Source of all values: a machine-learned model estimating the named method's output, not calculations or measurements. Some random noise has been added.

Within the ML-predicted HSE06 approximation, the pairing energy (energy cost of separating the pair) for neutral pair from neutral constituents for oxygen-site antimony complexed with silver in an interstitial position in rutile titanium dioxide (P4_2/mnm, #136) takes the value 2.00 eV.
In the case of the (As_Zn + C_O) complex in ZnO (zinc monoxide), the binding energy E_b for neutral pair from neutral constituents (energy released on pairing) from ML-predicted HSE06 is 4.1 eV.
Using ML-predicted HSE06, we find that the E_bind (neutral defects, energy cost of separating the pair) for C on O's site next to interstitial H in MgO (Fm-3m) is about 5.9 eV.
In this work, the complex binding energy for neutral defects (positive means attraction) for P on O's site next to Y on N's site in Si2N2O (Cmc21) at the ML-predicted HSE06 level is about 2.1 eV.
Evaluating the association energy (neutral pair from neutral constituents, positive means attraction) for copper in an interstitial position paired with hafnium in an interstitial position in aluminium arsenide with ML-predicted HSE06 gives about 0.2 eV.
Property: neutral-pair binding energy (positive when the pair is more stable than its separate neutral parts); system: single-layer MoTe₂ containing a single carbon adatom and tungsten at a site normally held by Te as nearest neighbours; ML-predicted HSE06 value: 1.6 eV.
The ML-predicted HSE06 data give the E$_{bind}$ (positive means attraction) for neutral pair from neutral constituents for a pair made of In replacing Ti and Sc in an interstitial position in anatase TiO$_2$ as 3.7 eV.
